Estimates for ideal, clean interfaces

* Ca3SiO (100) [Pnma] covered by SiGe (110) [F-43m]: estimated r2SCAN+rVV10 ideal work of separation 1.61 J/m²
* CuAu (110) [P4/mmm] covered by TaSi2 (10-11) [P6422]: estimated r2SCAN+rVV10 ideal work of separation 2.96 J/m²